ML estimates for real and hypothetical materials (not first-principles results).

When Ta3WNS [P4mm] is calculated with ML-r²SCAN, the total density of states (TDOS) at E_F is 0.419 per eV per atom.
When the orthorhombic platinum monogermanide (001)/orthorhombic magnesium germanium nitride (010) interface is calculated with ML-r2SCAN+rVV10, the interface dipole is 0.63 eV.
We ran ML-r²SCAN on Pd2 Ru5 [R-3m, rhombohedral] and found that its total density of states (TDOS) at E_F is 0.98 per eV per atom.
When Ac2 Ag1 O2 P1 [P63/mcm, hexagonal] is calculated with ML-r²SCAN, the total magnetic moment per atom is 0.000 Bohr magnetons per atom.
We ran ML-r²SCAN on Li2 Mn1 Pt1 S6 [C2, monoclinic] and found that its crystal binding energy relative to isolated atoms is 3.71 eV atom⁻¹.
When Ag1 As1 Ca1 [P21/m, monoclinic] is calculated with ML-r²SCAN, the reflectance at a wavelength of 633 nm is 40.8 %.
We ran ML-r2SCAN+rVV10 on C10H11N3O5 [P-1, triclinic] and found that its elastic stiffness C66 is 7.8 GPa.
When ordered Sr0.4Ca0.6Pd [Cmmm, orthorhombic] is calculated with ML-r²SCAN, the density is 5.77 g/cm3.